Rough figures, taken from calculations and perturbed at random.

For the O-H pair (O_i–H_i) in alpha-quartz SiO2 (P3221), the approximate HSE06 E_bind (positive = bound) for neutral pair from neutral constituents is 4.02 eV.
We consider the Al (111)/α-In2Se3 monolayer (tetrahedral In down) junction, for which the approximate r²SCAN+rVV10 energy per unit area to separate the interface into unrelaxed slabs is 0.2 J/m2.
Question: For interstitial Ar (Ar_i) diffusion in α-quartz GeO2 (neutral), what is the migration barrier Em in the [0 0 1] direction in approximate HSE06? Answer: 0.42 eV.
The approximate PBE0 value of the E_bind (positive = bound) for C_Al^{3-} + La_Al^{0} ⇌ (C_Al-La_Al)^{3-} for C on Al's site next to La on Al's site in alpha-Al2O3 (R-3c) (remark: C_Al–La_Al(-3) has rearranged away from the named sites; the host may rearrange around C_Al(-3)) is about 1.15 eV.
We consider Mg on Cu's site next to Zn on Cu's site in Cu2O (Pn-3m) (remark: the host may rearrange around Mg_Cu–Zn_Cu(0)), for which the approximate HSE06 E_bind (positive = bound) for neutral pair from neutral constituents is about 1.53 eV.
The approximate HSE06 result for the E_bind (positive = bound) for neutral pair from neutral constituents of the vacancy-Mn pair (V_Ga–Mn_Ga) in hexagonal GaN is about 0.7 eV.
